Estimates, from a fitted model

# ML-estimated formation enthalpy [eV/atom]; ML-estimated shear modulus [GPa]
P3Sc0.61Y0.39 | -0.85 49.9
Sc$_{2}$Al$_{3}$ | -0.55 57
Na2As3 | -0.36 13.4
Cs$_{2}$HgI$_{3.6}$O$_{0.4}$ | -1.17 4.92
Rb$_{3}$Bi$_{6}$SbI$_{3}$Br$_{21}$ | -0.92 6.2
MnAs$_{3}$ | -0.18 46.0
GdCoO$_{3}$ | -2.59 93
Si$_{2}$SnS$_{6}$ | -0.70 13.5
LiClO$_{2}$F$_{2}$ (No. 29) | -1.05 8.5
Ta$_{2}$O$_{3}$ | -2.59 88
Ba$_{4}$Mg$_{3}$H$_{14}$ | -0.51 28.5
H6C6OBr2 | -0.12 4.40
Ba$_{2}$NiO$_{3}$ | -2.35 37.5
Nd$_{3}$FeO$_{6}$ | -3.24 57
GdSeF | -3.13 44.4
InTe$_{3}$ | -0.24 11.9
Ho5Ga3 | -0.61 34.7
TeSe$_{2}$ | -0.03 14.0
NaH2BrO | -1.36 10.8
Nd2Ir2Si | -0.87 39.8
Zn$_{2}$OF$_{2}$ | -2.30 43.0
Ta$_{0.8}$Fe$_{0.2}$C$_{0.994}$ | -0.51 159
Rb2Ca2PdCl8 | -2.12 9.8
Pb$_{0.6}$Mg$_{0.4}$O$_{1.968}$ | -1.42 59
K$_{2}$Eu$_{2}$CuH$_{2}$Cl$_{6}$ | -1.90 12.3
Al$_{6}$Co$_{5}$Pd$_{4}$ | -0.55 65
La$_{2}$Be$_{2}$SiO$_{7}$ (No. 113) | -3.51 72
TbIO | -3.00 24.4
GeRu$_{2}$O$_{6}$ | -1.33 97
DyFO | -4.22 72
TmOF | -4.23 74
ZrAg$_{8}$S$_{6}$ (No. 216) | -0.44 16.0